ML estimates (not calculations)

[ML-r2SCAN meta-GGA] Y6Ru5Zn [Cmmm]: resistivity times mean free path = 15.4 ×10⁻¹⁶ Ω m²
[ML-r2SCAN meta-GGA] Ta5Rh4Fe [P4/mmm]: resistivity times mean free path = 9.3 ×10⁻¹⁶ Ω m²
[ML-r2SCAN meta-GGA] Rh3Mo2Co3Ga7Mg24 [#12]: resistivity times mean free path = 33.7 ×10⁻¹⁶ Ω m²
[ML-r2SCAN meta-GGA] GaZn4Pd3Ba2 [#115]: resistivity times mean free path = 17.6 ×10⁻¹⁶ Ω m²